These calculated values have been blurred a little, so none is exact.

Approximate r2SCAN (VASP, relaxed, k points: 4) Φ_Bn shift for the C dopant in a void of the amorphous Ti0.33Si0.67 contact layer on Si (sample 4, site 1, no neighboring atoms): 0.1 eV.
If you need the impurity-vacancy binding energy (positive for attraction) for Re migration by the vacancy mechanism in Ag (Fm-3m, fcc, on Ag's site, paired with a vacancy of Ag) (remark: The lowest form has the vacancy as far from the guest as the definition allows, so they may repel, and be kept together only by the definition), approximate r²SCAN gives about 0.1 eV.
Modelling tin on the hafnium site (Sn_Hf) in baddeleyite-type HfO2 with approximate PBE0, one finds that the charge-state transition level (2−/0) referenced to the VBM is 4.92 eV.
Note on an oxygen monovacancy paired with silicon on the scandium site (V_O–Si_Sc) in cubic O3Sc2 (Ia-3): minimum computed energy of the pair at 3.68 Å relative to the pair at its shortest separation (total charge +3) with approximate r²SCAN is 1.24 eV.
Modelling the TaSe2/1L WSi2N4 contact with approximate r2SCAN+rVV10, one finds that the work per unit area to rigidly separate the interface is 0.5 J/m^2.
Our approximate r²SCAN estimate of the charge-state transition level (+/2+) referenced to the VBM for B on Al's site next to interstitial N in wurtzite AlN (P63mc) is 0.80 eV.
With exchange and correlation described by approximate HSE06 + SOC, the Φ_Bn shift for Sn_Si at the a-Ti0.50Si0.50/Si contact (sample 7, plane 1, site 3, neighbours: 4 Ti, 2 Si) is 0.04 eV.
We consider hydrogen in an interstitial position paired with hydrogen in an interstitial position (H_i–H_i) in O4SiZr (I41/amd), for which the approximate r²SCAN metastable charge-state transition level (0/+) referenced to the VBM is about 0.90 eV.
For the Φ_Bn shift of Se-doped a-Ti0.50(Si,Ge)0.50/Si0.5Ge0.5 contact sample 13 (dopant on Si site 2, plane 4, coordination: 2 Ge + 2 Si), approximate HSE06 + SOC yields about -0.77 eV.
What does approximate r²SCAN give for the charge-state transition level (3−/2−) referenced to the VBM of a gallium monovacancy paired with magnesium on the gallium site (V_Ga–Mg_Ga) in GaP (remark: Mg_Ga–v_Ga can rearrange into a lower defect)? about 0.65 eV.
Modelling gallium interstitial migration in zircon-type HfO4Si (I41/amd, singly positive) with approximate r²SCAN, one finds that the ΔE_m ([0 0 1] direction) is about 0.23 eV.
For a system consisting of an oxygen divacancy (V_O–V_O) in ferroelectric orthorhombic HfO2, the approximate HSE06 association energy (n-type limit, E_F = E_c, isolated defects minus complex) is about 0.27 eV.
Going by approximate r²SCAN, the highest solute-jump saddle-point energy E_sp for N migration by the vacancy mechanism in MgO (Fm-3m, rock-salt, on O's site, paired with a vacancy of O, charge -1) should be 4.89 eV.
Note that the approximate r²SCAN impurity transfer energy from bulk GaN to bulk In0.25Ga0.75N for the In0.25Ga0.75N/GaN(0001) heterojunction with an interfacial Se_N defect (2.85×10¹⁴ per cm²) is -0.3 eV.
If you need the association energy (Al_Ga^{0} + O_i^{+} -> (Al_Ga–O_i)^{+}, isolated defects minus complex) for an oxygen interstitial paired with aluminum on the gallium site (O_i–Al_Ga) in GaInO4Zn (P2/m, an ordered alloy), approximate PBE0 gives 0.1 eV.
The short answer is that the approximate r²SCAN energy of segregation to the interface from within Si0.5Ge0.5 for F as an interstitial at the interface of Si0.5Ge0.5 on Si(110) (0.6×10¹⁴ per cm²) (remark: the alloy is an ordered stand-in) is 0.05 eV.
Note that the approximate HSE06 highest solute-jump saddle-point energy E_sp for V_Ga-mediated Al_Ga diffusion in β-Ga2O3 (C2/m, triply negative) (remark: r2SCAN's barrier changed by -0.31 eV from the smaller supercell to the larger, so it may not be converged in the cell's size) is about 1.54 eV.
For a system consisting of V_Ir-mediated Ga_Ir diffusion in Ir, the approximate r²SCAN Q_d is about 3.78 eV.
